Estimated by a model fitted to DFT

## c-BN, H interstitial adjacent to a Zr substitutional on B
ML-HSE06 hybrid DFT results
binding energy (positive if they attract) (Zr_B(0) + H_i(-1) → Zr_B–H_i(-1)): 1.54 eV

## zinc-blende CdTe (F-43m), I on Te's site next to interstitial Co
ML-HSE06 hybrid DFT results
binding energy (positive if they attract) (between neutral defects): -0.1 eV

## alpha-quartz SiO₂, Na interstitial adjacent to a Sc substitutional on Si
surrogate HSE06 hybrid DFT results
binding energy (positive if they attract) (Sc_Si(0) + Na_i(+1) → Sc_Si–Na_i(+1)): 0.59 eV

## monoclinic ZrO₂, O vacancy adjacent to a Te substitutional on O
estimated HSE06 hybrid DFT results
remark: shallow levels aren't counted
transition level below conduction band (+4/+2): 3.69 eV

## HfSiO4 (I41/amd), Ag on Si's site next to B on Si's site
estimated HSE06 hybrid DFT results
remark: shallow levels aren't counted
transition level above valence band (-2/-3): 2.66 eV

## monoclinic InGaZnO₄ (P2/m), W substitutional on Zn adjacent to antisite Ga on the Zn sublattice, ordered arrangement of the alloy atoms
surrogate HSE06 hybrid DFT results
remark: shallow levels aren't counted
transition level below conduction band (+5/+4): 1.73 eV

## Si, interstitial Zn (Znᵢ) diffusion, charge state +1
ML-estimated HSE06 hybrid DFT results
migration barrier: 0.5 eV

## 4H-SiC (P63mc), vanadium (V, which isn't a vacancy) on Si's site next to interstitial Be
estimated HSE06 hybrid DFT results
remark: shallow levels aren't counted
transition level above valence band (+1/-1): 2.55 eV

## hexagonal La₂O₃ (P3̄m1), Cu interstitial adjacent to a Li substitutional on La
ML-HSE06 hybrid DFT results
binding energy (positive if they attract) (Fermi level at the conduction band's bottom): 0.4 eV

## polar orthorhombic HfO₂ (Pca2₁), N interstitial adjacent to a Co interstitial
estimated HSE06 hybrid DFT results
binding energy (positive if they attract) (Co_i(+3) + N_i(+2) → Co_i–N_i(+5)): -0.78 eV

## HfZrO4 (Pc), Al on Hf's site next to Sr on Zr's site, an ordered alloy
surrogate HSE06 hybrid DFT results
binding energy (positive if they attract) (Al_Hf(0) + Sr_Zr(+1) → Al_Hf–Sr_Zr(+1)): 1.46 eV

## alpha-quartz GeO2 (P3121), F on O's site next to Se on O's site
estimated HSE06 hybrid DFT results
remark: shallow levels aren't counted
transition level above valence band (+1/-1): 4.06 eV

## anatase TiO₂, interstitial Ta (Taᵢ) diffusion, charge state +5
ML-estimated r2SCAN meta-GGA results
migration barrier: 2.29 eV

## β-Si₃N₄ (P6₃/m), interstitial Si adjacent to a P substitutional on Si
ML-HSE06 hybrid DFT results
binding energy (positive if they attract) (between neutral defects): 3.64 eV

## zinc-blende BAs, interstitial Ta (Taᵢ) diffusion, charge state -1
surrogate HSE06 hybrid DFT results
migration barrier: 2.56 eV

## Y3Al5O12 (Ia-3d), Ru migration by the interstitial mechanism, garnet, charge +2
ML-estimated r2SCAN meta-GGA results
migration barrier: 1.41 eV

## InP, F interstitial adjacent to a Na substitutional on In
surrogate HSE06 hybrid DFT results
remark: shallow levels aren't counted
transition level below conduction band (+1/0): 1.22 eV

## MgO, interstitial Cl (Clᵢ) diffusion, charge state -1
ML-estimated r2SCAN meta-GGA results
migration barrier: 1.46 eV

## β-Ga₂O₃ (C2/m), F interstitial adjacent to a Zr substitutional on Ga
ML-HSE06 hybrid DFT results
remark: shallow levels aren't counted
transition level above valence band (+1/0): 0.83 eV

## alpha-Al₂O₃ (R3̄c), Si substitutional on Al adjacent to a Sc substitutional on Al
ML-HSE06 hybrid DFT results
remark: shallow levels aren't counted
transition level above valence band (-1/-3): 7.75 eV

## ZnSe, Li substitutional on Zn adjacent to a Li substitutional on Zn
estimated HSE06 hybrid DFT results
binding energy (positive if they attract) (between neutral defects): -0.1 eV

## ZnO, Ti substitutional on Zn adjacent to a Fe substitutional on Zn
ML-predicted HSE06 hybrid DFT results
binding energy (positive if they attract) (Fermi level at the conduction band's bottom): 0.16 eV

## rutile SnO₂, interstitial C (Cᵢ) diffusion, charge state -2
surrogate r2SCAN meta-GGA results
migration barrier: 1.49 eV

## GaN, Cl substitutional on N adjacent to a Ca substitutional on Ga
ML-predicted HSE06 hybrid DFT results
binding energy (positive if they attract) (Ca_Ga(-1) + Cl_N(+2) → Ca_Ga–Cl_N(+1)): 1.3 eV

## AlN, Zn substitutional on Al adjacent to a Sr substitutional on Al
estimated HSE06 hybrid DFT results
binding energy (positive if they attract) (Sr_Al(0) + Zn_Al(0) → Sr_Al–Zn_Al(0)): 0.69 eV

## W, vacancy-assisted diffusion of substitutional Y on W sites
estimated r2SCAN meta-GGA results
migration barrier: 2.11 eV

## bixbyite In₂O₃, interstitial O adjacent to a La substitutional on In
ML-estimated HSE06 hybrid DFT results
remark: shallow levels aren't counted
transition level above valence band (0/-2): 2.41 eV

## zinc-blende GaSb (F-43m), In on Ga's site next to interstitial O
ML-estimated HSE06 hybrid DFT results
binding energy (positive if they attract) (Fermi level at the conduction band's bottom): -0.03 eV

## 2H-WS2 (P63/mmc), Ga on W's site next to Zn on W's site
surrogate HSE06 hybrid DFT results
remark: shallow levels aren't counted
transition level above valence band (0/-1): 0.25 eV